| compound | symmetry | functional | enthalpy of formation [eV/atom] |
|---|---|---|---|
| Mn3Ag4HgBr12 | No. 2 | ML-r²SCAN+D4 | -0.75 |
| CsRhGeSeS3 | No. 15 | ML-HSEsol | -0.78 |
| Cd16Mn7BO32 | No. 5 | ML-r²SCAN+U | -1.56 |
| Lu2In3As2P3O20 | No. 9 | ML-HSE06+D3 | -2.27 |